We used a machine-learned model to estimate what the named method would give for every value below; these are not calculations or measurements. Some random noise has been added.

For a system consisting of one Na atom in an interstitial position at the plane of contact between WC and Ge(111) (remark: an idealized interface), the estimated r2SCAN meta-GGA segregation energy is about 0.26 eV.
The estimated HSE06 hybrid DFT result for the E_bind (positive = bound) for neutral pair from neutral constituents of the complex formed by Co at an interstitial site and vanadium at an interstitial site in InGaZnO₄ (P2/m, ordered alloy phase) is 0.8 eV.
For the O_i defect at the interface of Si(001) with an overlayer of a-Y2O3 (remark: an idealized interface; a learned potential made the glass), the segregation energy (minimum dopant energy over interface sites minus its energy within the semiconductor) at the estimated r2SCAN meta-GGA level of theory is about -1.4 eV.
Result for the Sb–Te complex (Sb_Ga–Te_N) in alpha-gallium nitride, estimated HSE06 hybrid DFT level, E_bind for neutral defects (energy cost of separating the pair): -0.22 eV.
At the estimated HSE06 hybrid DFT level, the binding energy E_b for neutral defects (positive means attraction) for the selenium-aluminum pair (Se_O–Al_i) in α-quartz GeO2 is -0.6 eV.
Turning to a Nb–Cr defect pair (Nbᵢ–Crᵢ) in Ge, the estimated HSE06 hybrid DFT binding energy (positive if they attract) (between neutral defects) amounts to about 1.69 eV.
The segregation energy (energy change on moving the dopant from inside the semiconductor to its most stable interface site) that estimated r2SCAN meta-GGA assigns to B substituting for Si at an interface site in the PdSn3/Si(001) stack (remark: an idealized interface) is -0.28 eV.
According to estimated r2SCAN+rVV10, the relaxed adhesion energy (work per area to split the interface, minimized over which surface keeps the impurity) for Zr(0001) on TiSi(110) with 12.8 atoms/nm² of H between them (remark: this method has passed no lab check, and failed one on pairs that react) equals about 2.82 J m-2.
The estimated r2SCAN meta-GGA data give the relaxed separation work for Ag(111) on corundum-type Al2O3(0001) with F impurities at 4.4e14 cm⁻² between them (remark: not checked against measurements) as 0.9 J m-2.
Next is the In(101)/Ta2C(0001) interface with 10.7 F atoms per square nanometre (remark: not checked against measurements), where estimated r2SCAN meta-GGA puts the relaxed adhesion energy (work per area to split the interface, minimized over which surface keeps the impurity) at 0.3 J m-2.
We report the estimated r2SCAN meta-GGA dopant segregation energy (positive if the dopant prefers the semiconductor interior to every interface site) for one Sb atom in place of a host Si atom at the Au (fcc)/Si(111) interface (remark: an idealized interface) as -0.8 eV.
Applied to the Os(0001)-on-tetragonal zirconia-type HfO2(101) interface carrying 0.43 ML of N (remark: this method failed a lab check: a work of adhesion's change between two substrates), estimated r2SCAN+rVV10 gives the relaxed separation work as 0.9 J m-2.
For a pair of adjacent defects in ML WSe2 comprising substitutional N on the Se site and an extra Cl atom on the monolayer, the estimated HSE06 hybrid DFT neutral binding energy (referenced to the two isolated neutral defects, positive if pairing is favoured) is 1.2 eV.
The E_b (energy cost of separating the pair) for neutral defects that estimated HSE06 hybrid DFT assigns to Zr replacing Si adjacent to a N interstitial (Zr_Si–Nᵢ) in zinc-blende SiGe (chemically ordered alloy) is about 2.0 eV.
